formula & method & remark & electron injection barrier [eV] \\
\hline
amorphous Ba0.5Zr0.5O1.29N0.14 on monolayer WS2 & ML-r2SCAN with hybrid band edges & a learned potential made the glass; this method failed a lab check & 2.94 \\